Estimates, from a fitted model

For each compound: ML-estimated forbidden gap [eV]; ML-estimated formation enthalpy [eV/atom]
La3Mo4O16Cl: 3.67 -2.7
K0.4Na1.6SrSnS4: 3.10 -1.4
P3Ru2: 0.87 -0.58
ordered CuTe0.5S1.5: 1.32 -0.19
TbMn0.96Ru0.04AsO: 0.85 -2.1
Zn0.28Cd0.72S: 2.66 -0.8
Sr10In3Sb3Sn2O26: 3.92 -2.6
Yb3Na3H2S7: 2.30 -1.6